ML estimates for possibly hypothetical materials (not calculations)

With ML-r2SCAN, we obtain for scandium zirconate (R3̄, No. 148) a ΔH_f of -3.74 eV/atom.